Surrogate-model predictions for materials that may not exist (not calculations)

We ran an ML model of the study of adsorption in HSE06+D4 (starting from r2SCAN's structures) on the CaLa2YCo (001) surface (P4/mmm) and found that its energy of adsorption of CO from the D4-corrected HSE06 hybrid functional is -2.88 eV.